amorphous Lu2Ti2O7–InP interface
functional: ML-r2SCAN with hybrid band edges
remark: a learned potential made the glass; this method failed a lab check
electron barrier: 1.8 eV

glassy Ta0.51Nb0.38Ge0.11O2.445
functional: ML-r2SCAN+rVV10
remark: a learned potential made the glass
Young's modulus: 77 GPa

AlAs0.1875Sb0.8125/AlAs0.125Sb0.875 on Al0.875Ga0.125Sb(001)
functional: ML-HSE06 with spin–orbit coupling
remark: this method failed a lab check
electron barrier from the first layer into the second: 0.1 eV

GeTi2Te6 in #156
functional: ML-r²SCAN
shear modulus: 13 GPa

Sb2O3 in Pccn, Mg on Sb's site
functional: ML-r2SCAN with HSE06 band edges
remark: further charges may be stable
transition level above valence band (0/-1): 0.5 eV

MgHPO3·6H2O in #146
functional: ML-r2SCAN+rVV10
electron effective mass: 0.6 electron masses

BNSO5F2 in #1
functional: ML-r²SCAN
bulk modulus: 13 GPa

SnH6C2OSF2 in #2
functional: ML-HSE
electronic permittivity: 2.7

SrLi10NCl9 in C2
functional: ML-r²SCAN
hole mass: 7 m_e

La6Y3Si11Ni15Rh4 in #10
functional: ML-r²SCAN
formation energy: -0.8 eV per atom

NiZnMgF6 in #163
functional: ML-r2SCAN and HSE06
electronic permittivity: 2.2

Ba8GeN2 in #12
functional: ML-r²SCAN
plasma energy in r2SCAN: 1.2 eV

silver aluminium telluride in #122, V_{Ag}
functional: ML-HSE
remark: further charges may be stable
transition level above valence band (0/-1): 0.1 eV

tetragonal SrHBr (001) on rock-salt HoN (100)
functional: ML-r2SCAN+rVV10 with HSE06 band edges
remark: 4f levels left out
valence offset (film less substrate): -3.4 eV

glassy Bi0.85Zr0.15O1.575
functional: ML-r2SCAN+rVV10
remark: a learned potential made the glass
density: 7.9 g/cm³

InNaTe in #62, (010) slab
functional: ML-r²SCAN
adsorption energy of H2O by r2SCAN: -0.6 eV

Cs3NdP2O8 in #11, at T = 300 K
functional: ML-r²SCAN
isotopically pure lattice thermal conductivity: 0.9 W/(m K)

Ge (110) contacted by BeAu
functional: ML-r²SCAN
interface energy: 0.8 J/m²

Ta solute in Al at 500 K
functional: ML-r²SCAN
free energy of segregation to grain boundaries: -0.3 eV

Cr6MnBa15S57 in #4
functional: ML-r2SCAN+rVV10
shear modulus: 15 GPa

Ca10Ge12Pd15Pt5O8 in #164
functional: ML-r²SCAN
estimated band gap: 0.0 eV

KGeBi in #119
functional: ML-HSE
estimated band gap: 0.7 eV

Ag4V4GeO13 in #82
functional: ML-r²SCAN
hole mass: 6 m_e

KW3Cl9 in P-3
functional: ML-r2SCAN+U+rVV10
formation energy: -1.2 eV per atom